Output of a DFT surrogate for real and hypothetical materials.

## NbSn on amorphous Al₂O₃
ML-DFT-r2SCAN results
remark: a learned potential made the glass; this method failed a lab check
eWF: 4.5 eV

## LaScO3/K0.5Ag0.5TaO3 on KTaO3(001)
an ML model of a dielectric-dependent hybrid + spin-orbit coupling results
remark: this method failed a lab check
valence band offset of LaScO₃ with respect to K₀.₅Ag₀.₅TaO₃: -0.2 eV

## orthorhombic Pt₉NiCu₂Be₁₀Hf₈ (I2₁2₁2₁)
ML-DFT-r2SCAN results
formation energy from the elements: -0.8 eV atom⁻¹

## triclinic C₂₀H₁₉ClN₂O (P1)
ML-r2SCAN+rVV10 results
hole effective mass mh*: 11 m0